Surrogate-model predictions

{"formula": "monoclinic HfO2", "sg": "P21/c", "case": "La on Hf's site next to Mn on Hf's site", "xc": "estimated HSE06", "remark": "shallow levels aren't counted", "trap depth E_c − E_t (-/2-) [eV]": 3.64}
{"formula": "α-quartz GeO2", "sg": "P3121", "case": "Fe on Ge's site next to Si on Ge's site", "xc": "ML-HSE06", "remark": "shallow levels aren't counted", "trap depth E_c − E_t (2+/+) [eV]": 5.39}